Calculated results with some random noise added

The (Sn_{Hf}–N_{O}) defect complex in m-HfO2 was studied in approximate HSE06 (remark: some electrons of N_O–Sn_Hf(-3) may be the host's own), where its binding energy (positive if they attract) (N_O(-1) + Sn_Hf(-2) → N_O–Sn_Hf(-3)) equals -0.06 eV.

Within approximate HSE06, the (Ge_{Zr}–Ca_{Zr}) defect complex in monoclinic ZrO2 (#14) is found to have a binding energy (positive if they attract) (Fermi level at mid-gap) of 0.24 eV.

F on N's site next to Mg on Ga's site in wurtzite GaN (P63mc) was studied in approximate HSE06, where its binding energy (positive if they attract) (between neutral defects) equals 3.69 eV.

Au on Si's site next to Ga on Si's site in diamond cubic Si (Fd-3m) was studied in approximate HSE06, where its binding energy (positive if they attract) (Fermi level at the conduction band's bottom) equals 0.07 eV.